The following values are all machine-learning estimates of the named functional's results, rather than calculations or measurements. Some random noise has been added.

Going by estimated HSE06, the pair binding energy (neutral charge states, negative if unbound) for the nearest-neighbour configuration of a single Si atom replacing Ce and the P-on-O substitution in fluorite CeO2 should be about 6.8 eV.
Note on a defect pair in silicon with a single Te atom replacing Si next to interstitial Cu: association energy (energy released on pairing, with all species neutral) with estimated HSE06 is about 0.30 eV.
The estimated r2SCAN solute segregation energy (energy with the dopant at its preferred interface site less that with it in the semiconductor) for the Ti3Pt5/Si(110) heterointerface hosting one Al atom in place of a host Si atom (remark: an idealized interface) is -1.7 eV.
Q: What is the estimated r2SCAN work of separation after relaxation for the Ta(110)-on-Sc2O3(110) (bixbyite structure) interface carrying 1.0e15 atoms/cm² of C (remark: not checked against measurements)? A: 1.0 J/m².
Applied to one Ga atom in place of a host Si atom at the junction of ScPd2Ga and Si(001) (remark: an idealized interface), estimated r2SCAN gives the bulk-to-interface segregation energy as -1.1 eV.
For an interstitial C atom at an interface site in the In (body-centred tetragonal)/Ge(111) stack (remark: an idealized interface), the estimated r2SCAN segregation energy (best interface site versus semiconductor bulk, negative values favour pile-up) is about -1.6 eV.
With the estimated r2SCAN functional, the impurity-modified work of separation for Cu(111) in contact with rutile-type RuO2(110) across an interface containing 0.40 ML of C (remark: not checked against measurements) works out to 1.63 J/m².
At the estimated HSE06 level, the neutral-pair binding energy (positive when the pair is more stable than its separate neutral parts) for the first-neighbour pair formed by the Cl_S substitutional defect and F at a site normally held by S in monolayer MoS2 is about 0.9 eV.
When the nearest-neighbour pair of a single Te atom replacing O and substitutional Be on the Ti site in tetragonal SrTiO3 (remark: all defects neutral) is treated with estimated HSE06, the pairwise binding energy is 2.41 eV.
